These calculated values have been blurred a little, so none is exact

1. ordered Hf0.5Zr0.5O2 (Pc, no. 7), Fe hopping between interstitial positions, ordered ferroelectric, q=0, unpaired electrons: 2: approximate HSE06 hybrid DFT migration barrier (along [1 0 0]) 1.7 eV
2. ZrO2 (zirconia) (P2_1/c, no. 14), W hopping between interstitial positions, monoclinic, q=+6: approximate HSE06 hybrid DFT (remark: r2SCAN's barrier changed by -0.81 eV from the smaller supercell to the larger, so it may not be converged in the cell's size; The r2SCAN search in 96 sites also met a path whose top is at only about 2.0 eV) migration barrier (along [1 0 1]) 2.31 eV